Estimates, from a fitted model

Columns: ML-estimated enthalpy of formation [eV/atom]; ML-estimated Debye temperature [K]
PrZrRhSe5, -1.40 247
NaAlH2TiO5 [Imma, no. 74], -2.49 581
ZrFe2TcO7, -2.14 428
CrSe3, -0.49 228
CuI2, -0.23 134
Ca5Bi3, -0.94 203
SrAs3, -0.63 233
Ta2CoN, -0.70 357
Rb0.97Cs0.03ICl2, -1.28 125
H7S10 [P1, no. 1], -0.07 208
SnCl4, -1.07 135
Cd3N2, 0.25 279
I7Cl6, -0.21 109
Ta2Ni4O9, -2.11 492
Ba4Sb3S8Br, -1.45 208
YRhO3 [Pnma, no. 62], -2.50 473
CoS0.712Al0.178, -0.55 396
SrSi2O5, -3.26 554
Cr3Ru3O11, -1.66 602
Zn2Ge, -0.04 321
HoY [R-3m, no. 166], -0.08 199
MgAl2Te4, -0.75 203
LiLaF4, -4.07 372
K4Rb2ZnW2O10, -2.19 242